Surrogate-model predictions

Compound & Theory & Remark & Result \\
\hline
Ta2N(0001) with a Ti3AlC(111) overlayer & ML-predicted r2SCAN+rVV10 & - & separation work 6.05 J/m² \\
interface between Ni(111) and CaO(110) & ML-predicted r2SCAN+rVV10 & this method failed a lab check: a work of adhesion's change between two substrates & ideal work of separation (W_sep) 1.71 J/m² \\
P6/mmm NbB2(0001) on Cmcm NbB(010) & ML-predicted r2SCAN+rVV10 & - & separation work 5.01 J/m² \\
IrSi(101) with an In(001) overlayer & ML-predicted r2SCAN+rVV10 & - & separation work 1.91 J/m² \\
Ti2O(0001) with a HfTe5(010) overlayer & ML-predicted r2SCAN+rVV10 & - & separation work 2.05 J/m² \\
Ti4O5(101) with a VB(010) overlayer & ML-predicted r2SCAN+rVV10 & - & separation work 4.08 J/m² \\
P63/mcm Ti5Si3(10-10) on R-3 ZnSnF6(01-12) & ML-predicted r2SCAN+rVV10 & this method failed a lab check: work of separation & separation work 3.6 J/m² \\
Fd-3m ZrW2(111) on Pa-3 RuTe2(111) & ML-predicted r2SCAN+rVV10 & this method failed a lab check: work of separation & separation work 3.78 J/m² \\
P-6m2 TaN(10-10) on Pbam PbZrO3(011) & ML-predicted r2SCAN+rVV10 & this method failed a lab check: work of separation & separation work 1.08 J/m² \\
interface between Re(0001) and NiGe(210) & ML-predicted r2SCAN+rVV10 & this method has passed no lab check, and failed one on pairs that react & ideal work of separation (W_sep) 3.21 J/m² \\
NaN3(11-20) with a VP(10-10) overlayer & ML-predicted r2SCAN+rVV10 & this method failed a lab check: work of separation & separation work 0.27 J/m² \\
Be(0001) with a LiGa(100) overlayer & ML-predicted r2SCAN+rVV10 & - & separation work 1.82 J/m² \\